Properties predicted by machine learning for known or invented materials (not calculations):

ML-r2SCAN run on Y3Ag4Al4 (space group Immm) finished: DOS at the Fermi level = 0.52 per eV per atom